Machine-learning estimates, not calculations

Q: What does ML-r2SCAN+rVV10 give for chromium(110) on a Mo-terminated trimolybdenum silicide (001) substrate (remark: this method has passed no lab check, and failed one on pairs that react)?
A: The work of separation is 4.01 J/m².

Q: What does ML-r2SCAN+rVV10 give for tetragonal manganese aluminum (201)/monoclinic gallium(III) selenide (010) (remark: this method failed a lab check: work of separation)?
A: The work of separation is 1.43 J/m².

Task: estimate the ML-r2SCAN+rVV10 result for P4/mmm PdHg(111) on F-43m AlSb(110) (remark: this method failed a lab check: work of separation).
Answer: work of separation 1.66 J/m²

Q: What does ML-r2SCAN+rVV10 give for orthorhombic copper germanium telluride (010)/cubic germanium telluride (110) (remark: this method failed a lab check: work of separation)?
A: The work of separation is 0.68 J/m².

Task: estimate the ML-r2SCAN+rVV10 result for antiperovskite Sr3BiN(110)/cubic xenon(110).
Answer: work of separation 0.19 J/m²

Task: estimate the ML-r2SCAN+rVV10 result for lead(111) on an Al-terminated lithium aluminate (101) substrate (remark: this method failed a lab check: a work of adhesion's change between two substrates).
Answer: work of separation 0.59 J/m²

Task: estimate the ML-r2SCAN+rVV10 result for rhombohedral antimony(0001)/tetragonal zirconia(001) (remark: this method failed a lab check: work of separation).
Answer: work of separation 0.37 J/m²

Task: estimate the ML-r2SCAN+rVV10 result for aluminum(111) on a potassium chloride (001) substrate (remark: this method failed a lab check: a work of adhesion's change between two substrates).
Answer: work of separation 0.28 J/m²

Q: What does ML-r2SCAN+rVV10 give for I4/mcm Hf2Ge(101) on P21212 Pd7Se4(100)?
A: The work of separation is 3.29 J/m².

Q: What does ML-r2SCAN+rVV10 give for orthorhombic TcP3(100)/cubic lithium chloride (100)?
A: The work of separation is 0.23 J/m².

Task: estimate the ML-r2SCAN+rVV10 result for hexagonal iron monostannide (0001)/trigonal zirconium ditelluride (0001).
Answer: work of separation 0.75 J/m²

Task: estimate the ML-r2SCAN+rVV10 result for cubic BaNbO3(100)/zinc-blende beryllium telluride (110) (remark: this method failed a lab check: work of separation).
Answer: work of separation 0.77 J/m²

Q: What does ML-r2SCAN+rVV10 give for D022 NbGa3(112)/cubic LaRh2(110)?
A: The work of separation is 3.13 J/m².

Task: estimate the ML-r2SCAN+rVV10 result for bcc tantalum(110)/hexagonal thallium indium disulfide (10-10) (remark: this method failed a lab check: work of separation).
Answer: work of separation 2.12 J/m²

Task: estimate the ML-r2SCAN+rVV10 result for bcc potassium(100)/tetragonal Nb5Ge3(110).
Answer: work of separation 1.21 J/m²

Task: estimate the ML-r2SCAN+rVV10 result for cubic SrTl(111)/hexagonal Mn5Ge3(10-10).
Answer: work of separation 1.62 J/m²

Q: What does ML-r2SCAN+rVV10 give for tetragonal CoPt(101)/tetragonal Hf2Ge(211)?
A: The work of separation is 3.96 J/m².

Task: estimate the ML-r2SCAN+rVV10 result for hexagonal molybdenum mononitride (10-10)/cubic magnesium sulfide (100) (remark: this method failed a lab check: work of separation).
Answer: work of separation 1 J/m²

Task: estimate the ML-r2SCAN+rVV10 result for platinum(001) on a sodium chloride (001) substrate (remark: this method failed a lab check: a work of adhesion's change between two substrates).
Answer: work of separation 0.59 J/m²

Task: estimate the ML-r2SCAN+rVV10 result for P-6m2 WN(10-12) on I4/mmm Ca4Bi2O(001) (remark: this method failed a lab check: work of separation).
Answer: work of separation 1.65 J/m²

Q: What does ML-r2SCAN+rVV10 give for tetragonal chromium dioxide (100)/hexagonal lithium arsenide (10-11) (remark: this method failed a lab check: work of separation)?
A: The work of separation is 1.63 J/m².

Task: estimate the ML-r2SCAN+rVV10 result for titanium disilicide (001) (Cmcm)/AlB2-type ytterbium disilicide (11-21).
Answer: work of separation 2.12 J/m²

Q: What does ML-r2SCAN+rVV10 give for α-Ti3SiC2(0001)/hexagonal Zr5Ge3(0001)?
A: The work of separation is 3.78 J/m².

Task: estimate the ML-r2SCAN+rVV10 result for strontium(001) on a titanium monosilicide (110) substrate (remark: this method has passed no lab check, and failed one on pairs that react).
Answer: work of separation 1.53 J/m²

Q: What does ML-r2SCAN+rVV10 give for tetragonal iron platinum (101)/tetragonal barium peroxide (001) (remark: this method failed a lab check: work of separation)?
A: The work of separation is 0.59 J/m².

Task: estimate the ML-r2SCAN+rVV10 result for monoclinic Pt3Si(10-1)/tetragonal bismuth oxyselenide (103) (remark: this method failed a lab check: work of separation).
Answer: work of separation 1.37 J/m²

Q: What does ML-r2SCAN+rVV10 give for hexagonal Ti2GaC(0001)/orthorhombic nickel monosilicide (001)?
A: The work of separation is 4.22 J/m².

Task: estimate the ML-r2SCAN+rVV10 result for CoAl(110) on YB2(10−11) (aluminium diboride structure) (remark: this method has passed no lab check, and failed one on pairs that react).
Answer: work of separation 3.03 J/m²

Task: estimate the ML-r2SCAN+rVV10 result for orthorhombic chrome carbide (001)/trigonal tantalum hemicarbide (0001).
Answer: work of separation 5.44 J/m²

Q: What does ML-r2SCAN+rVV10 give for cubic YPt3(100)/orthorhombic scandium aluminate (001) (remark: this method failed a lab check: work of separation)?
A: The work of separation is 1.56 J/m².

Task: estimate the ML-r2SCAN+rVV10 result for Fm-3m Co(111) on Pm-3m TiRu(100).
Answer: work of separation 4.76 J/m²

Task: estimate the ML-r2SCAN+rVV10 result for nickel(001) on a Li-terminated lithium aluminate (101) substrate (remark: this method failed a lab check: a work of adhesion's change between two substrates).
Answer: work of separation 0.96 J/m²